Estimated by a model fitted to DFT

{"compound": "cubic BAs", "space_group": "F-43m", "system": "Br on As's site next to N on As's site", "method": "surrogate HSE06", "remark": "shallow levels aren't counted", "transition level below conduction band (+2/+1) [eV]": 1.26}
{"compound": "wurtzite GaN", "space_group": "P63mc", "system": "C on N's site next to W on Ga's site", "method": "surrogate HSE06", "remark": "shallow levels aren't counted", "transition level above valence band (+2/+1) [eV]": 1.9}
{"compound": "4H-silicon carbide", "space_group": "P63mc", "system": "P-Ti pair (P_C–Ti_C)", "method": "surrogate HSE06", "binding energy (positive if they attract) (P_C(+1) + Ti_C(0) → P_C–Ti_C(+1)) [eV]": 0.01}
{"compound": "CuAu-type InGaAs2", "system": "Si-Co pair (Si_In–Co_i), ordered alloy", "method": "ML-estimated HSE06", "binding energy (positive if they attract) (Fermi level at the valence band's top) [eV]": -0.38}
{"compound": "aluminum nitride", "system": "interstitial Ta diffusion, 3+ charge state", "method": "surrogate r2SCAN", "migration barrier [eV]": 1.78}
{"compound": "α-quartz GeO2", "space_group": "P3121", "system": "Cu on Ge's site next to interstitial F", "method": "surrogate HSE06", "remark": "shallow levels aren't counted", "transition level above valence band (0/-1) [eV]": 1.85}
{"compound": "beta-silicon nitride", "space_group": "P63/m", "system": "Nb-Zr pair (Nb_Si–Zr_Si)", "method": "ML-estimated HSE06", "binding energy (positive if they attract) (Fermi level at the conduction band's bottom) [eV]": -0.09}
{"compound": "aluminum arsenide", "system": "interstitial He diffusion, neutral charge state", "method": "surrogate r2SCAN", "migration barrier [eV]": 0.85}
{"compound": "Au", "space_group": "Fm-3m", "system": "Sn migration by the vacancy mechanism, fcc, on Au's site, paired with a vacancy of Au", "method": "ML-estimated r2SCAN", "migration barrier [eV]": 0.78}
{"compound": "germanium", "system": "Cd-In pair (Cd_Ge–In_Ge)", "method": "surrogate HSE06", "binding energy (positive if they attract) (Fermi level at the conduction band's bottom) [eV]": -0.93}
{"compound": "h-boron nitride", "space_group": "P63/mmc", "system": "K-K pair (K_i–K_i)", "method": "ML-HSE06", "remark": "shallow levels aren't counted", "transition level above valence band (+2/0) [eV]": 3.64}
{"compound": "α-alumina", "system": "Sr-W pair (Sr_Al–W_Al)", "method": "ML-estimated HSE06", "remark": "shallow levels aren't counted", "transition level above valence band (-2/-3) [eV]": 7.67}